Estimates from a network trained on simulations for known or invented materials:

1. Mg3Cd2Te6S(010) surface [P1]: ML-r2SCAN+rVV10 ionization energy 5.47 eV